Surrogate-model predictions

Calculations on Fe(110) on NaCl(001) with surrogate r2SCAN+rVV10 (remark: this method failed a lab check: a work of adhesion's change between two substrates) yield a work of separation W_sep of 0.48 J/m2.
Calculations on ZnAl2S4(110) with a LaSn3(110) overlayer with surrogate r2SCAN+rVV10 (remark: this method failed a lab check: work of separation) yield a work of separation W_sep of 1.03 J/m2.
Calculations on Fm-3m Pt(111) on I4/mcm Cr5B3(001) with surrogate r2SCAN+rVV10 yield a work of separation W_sep of 5.96 J/m2.
Calculations on P42/mnm CrO2(100) on Pnma LaYO3(100) with surrogate r2SCAN+rVV10 (remark: this method failed a lab check: work of separation) yield a work of separation W_sep of 1.95 J/m2.
With surrogate r2SCAN+rVV10, we obtain for MgGeN2(100) with a SrSn(010) overlayer (remark: this method failed a lab check: work of separation) a work of separation W_sep of 1.53 J/m2.
With surrogate r2SCAN+rVV10, we obtain for SrBi2O4(100) with a BaCeO3(001) overlayer a work of separation W_sep of 0.53 J/m2.
Calculations on SnTe(100) with a RuO2(100) overlayer with surrogate r2SCAN+rVV10 (remark: this method failed a lab check: work of separation) yield a work of separation W_sep of 1.16 J/m2.
With surrogate r2SCAN+rVV10, we obtain for Im-3m Ta(110) on Cmcm BaPd(111) a work of separation W_sep of 2.4 J/m2.
Calculations on orthorhombic BaTiO3(100) with a FePt(001) overlayer with surrogate r2SCAN+rVV10 (remark: this method failed a lab check: work of separation) yield a work of separation W_sep of 3.35 J/m2.
Calculations on K(110) on Nb2O5(100) with surrogate r2SCAN+rVV10 (remark: this method failed a lab check: a work of adhesion's change between two substrates) yield a work of separation W_sep of 1.15 J/m2.
With surrogate r2SCAN+rVV10, we obtain for RbAu(110) with a Mo2N(101) overlayer (remark: this method failed a lab check: work of separation) a work of separation W_sep of 1.64 J/m2.
With surrogate r2SCAN+rVV10, we obtain for Sr3P2O8(01-12) with an IrGe(011) overlayer (remark: this method failed a lab check: work of separation) a work of separation W_sep of 1.07 J/m2.